# Approximate values from a learned model for known or invented materials (not first-principles results)

According to ML-r2SCAN, the PdTe₄ (010) surface in Pmna, no. 53 has an E_vac − E_F of 4.8 eV.

According to ML-r2SCAN, the FeNiSi₂ (112) surface in Cm, no. 8 has an E_vac − E_F of 4.8 eV.

At the ML-r²SCAN+rVV10 level, the Mg₃Rh₂Cu₂HgSb₄ (104) surface in P4̄m2, no. 115 shows an E_vac − E_F of 4.4 eV.

At the ML-r2SCAN level, the Ba₂ZrTaO₆ (111) surface in Fm3̄m, no. 225 shows an E_vac − E_F of 3.1 eV.

According to ML-r2SCAN, the In₃Te (001) surface in I4/mmm, no. 139 has an E_vac − E_F of 4.0 eV.

At the ML-r2SCAN level, the YGe₂ (101̄0) surface in P6/mmm, no. 191 shows an E_vac − E_F of 4.5 eV.

At the ML-r2SCAN level, the Zr₂TaC₂ (111) surface in Fddd, no. 70 shows an E_vac − E_F of 3.2 eV.

At the ML-r2SCAN level, the (312) surface of NbNi2N2 in I4/mmm shows an E_vac − E_F of 4.2 eV.

According to ML-r2SCAN, the Ca₆Sn₂P (101̄0) surface in P6̄2m, no. 189 has an E_vac − E_F of 2.6 eV.

At the ML-r2SCAN level, the Ti₅Ni₃ (0001) surface in P6₃/mcm, no. 193 shows an E_vac − E_F of 3.6 eV.

According to ML-LDA, the Zr₆N₅ (100) surface in C2/m, no. 12 has an E_vac − E_F of 3.8 eV.

At the ML-r2SCAN level, the ZrTi₂Bi (113) surface in Cmcm, no. 63 shows an E_vac − E_F of 3.8 eV.

According to ML-r2SCAN, the Ti₇Nb₈RuC₁₆ (13̄1) surface in P1̄, no. 2 has an E_vac − E_F of 3.8 eV.

At the ML-r²SCAN+rVV10 level, the SiGe₂P₃Ir₂Ru₄ (112̄) surface in P2₁/m, no. 11 shows an E_vac − E_F of 4.9 eV.

At the ML-r²SCAN+rVV10 level, the (112) surface of YNi5P3 in Cmcm shows an E_vac − E_F of 4.4 eV.

At the ML-r2SCAN level, the La₃SnSi (100) surface in Cmcm, no. 63 shows an E_vac − E_F of 2.8 eV.